Machine-learning estimates, not calculations

According to ML-r²SCAN+rVV10, monoclinic NbAs2(001) on cubic SrHg(110) has a work of separation of 2.07 J/m².
According to ML-r²SCAN+rVV10, I41/amd HfSiO4(110) on C2/c SrGa4O7(100) has a work of separation of 1.27 J/m².
According to ML-r²SCAN+rVV10, tetragonal Co2B(211) on hexagonal Cr2AlC(0001) has a work of separation of 5.51 J/m².
According to ML-r²SCAN+rVV10, cubic ScF3(110) on hexagonal PbI2(0001) [4H polytype] has a work of separation of 0.18 J/m².
At the ML-r²SCAN+rVV10 level, hexagonal MoN(11-20) on tetragonal TiSb2(112) shows a work of separation of 2.66 J/m².
According to ML-r²SCAN+rVV10, Pm-3m BaMoO3(110) on I-42d AgGaS2(103) (remark: this method failed a lab check: work of separation) has a work of separation of 1.31 J/m².
At the ML-r²SCAN+rVV10 level, cubic YP(100) on monoclinic HgCdO2(010) (remark: this method failed a lab check: work of separation) shows a work of separation of 1.32 J/m².
According to ML-r²SCAN+rVV10, Pbam Y4C5(010) on I4/mmm In(101) has a work of separation of 1.76 J/m².
At the ML-r²SCAN+rVV10 level, hexagonal Tc(0001) on trigonal CaMg2N2(0001) (remark: this method failed a lab check: work of separation) shows a work of separation of 2.01 J/m².
According to ML-r²SCAN+rVV10, R-3m RbLuSe2(0001) on P-3m1 CaMg2N2(0001) has a work of separation of 0.19 J/m².
At the ML-r²SCAN+rVV10 level, I4/mcm V5Si3(110) on I4/mmm VNi3(101) shows a work of separation of 5.09 J/m².
According to ML-r²SCAN+rVV10, cubic TbAs(100) on tetragonal AlGaAs2(100) [zincblende (110)] (remark: this method failed a lab check: work of separation) has a work of separation of 0.76 J/m².
According to ML-r²SCAN+rVV10, P63/mmc TiSe(10-10) on Fm-3m Pt(111) has a work of separation of 2.87 J/m².
According to ML-r²SCAN+rVV10, orthorhombic SrSn(010) on cubic Ag(110) has a work of separation of 1.16 J/m².
According to ML-r²SCAN+rVV10, cubic C(111) on orthorhombic Ca2Si(100) has a work of separation of 1.78 J/m².
According to ML-r²SCAN+rVV10, In(101) on RuO2(100) (rutile structure) (remark: this method has passed no lab check, and failed one on pairs that react) has a work of separation of 1.64 J/m².